Rough figures, taken from calculations and perturbed at random.

With exchange and correlation described by approximate HSE06, the (+/-) charge transition level below the CBM for silicon on the aluminum site in alpha-Al₂O₃ (R3̄c) is about 1.42 eV.
The entry for an In₀.₅₆₂₅Al₀.₄₃₇₅As₀.₅₆₂₅Sb₀.₄₃₇₅/InAs heterostructure on a (110) InAs substrate records the approximate HSE06 + spin-orbit coupling CBM of InAs relative to In₀.₅₆₂₅Al₀.₄₃₇₅As₀.₅₆₂₅Sb₀.₄₃₇₅ as about -0.95 eV.
The approximate HSE06 prediction for the Eb (energy cost of separating the pair) for neutral pair from neutral constituents of Zn on Sn's site next to Zn on Sn's site in rutile SnO2 (P42/mnm) (remark: the host may rearrange around Zn_Sn–Zn_Sn(0)) is 2.3 eV.
Approximate r²SCAN activation energy for diffusion for rhodium-vacancy-assisted migration of rhodium-site gold in Rh: 3.27 eV.
Approximate dielectric-dependent hybrid + spin-orbit coupling predicts the CBM of KTa₀.₂₅Sb₀.₇₅O₃ relative to La₀.₅Bi₀.₅ScO₃ for La0.5Bi0.5ScO3/KTa0.25Sb0.75O3 on La0.5Bi0.5ScO3(001) (remark: this method failed a lab check: barrier for electrons) to be -2.62 eV.
Using approximate r²SCAN, we find that the metastable (3-/4-) charge transition level above the VBM for an oxygen–oxygen defect pair (Oᵢ–Oᵢ) in monoclinic ZrO₂ (P2₁/c) is about 1.9 eV.
Approximate HSE06 | In on Ga's site next to a vacancy of O in β-Ga2O3 (C2/m) | metastable (2+/+) charge transition level below the CBM | 1.56 eV
In the approximate r²SCAN description of a beryllium–chlorine defect pair (Be_Si–Cl_C) in 4H-SiC (P6₃mc), the (+/0) charge transition level above the VBM is 2.16 eV.
For the migration energy (Em) for three-dimensional transport of vanadium hopping between interstitial positions in diamond-cubic C (Fd3̄m, neutral, unpaired electrons: 1), approximate r²SCAN yields 2.39 eV.
The energy of segregation from the bulk that approximate r2SCAN (Ansatz, on VASP's structure, k points: 4) assigns to Se for Ge in the film (site 2, with 2 Ni and 3 Ge as neighbours) at a contact of amorphous Ni0.50Ge0.50 on Ge, sample 3 is -1.45 eV.
The migration energy (Em) for three-dimensional transport obtained with approximate HSE06 for carbon hopping between interstitial positions in GaP (neutral) is 1.05 eV.
The approximate PBE0 data give the (0/2-) charge transition level above the VBM for interstitial O in α-Al2O3 (R-3c) as about 4.98 eV.
The approximate r²SCAN functional places the segregation energy at the most favorable site for Te in Ir at 450 K at -1.81 eV.
